Estimates, from a fitted model

For CeFe4S12, the room-temperature ML-estimated thermal conductivity is 6.7 W/(m K).

For Mg₂Ge₀.₄₄Si₀.₅₆, the room-temperature ML-estimated thermal conductivity is 3.6 W/(m K).

For Al₂.₀₁GeO₄.₉F₁.₁H₀.₄₃, the room-temperature ML-estimated thermal conductivity is 9 W/(m K).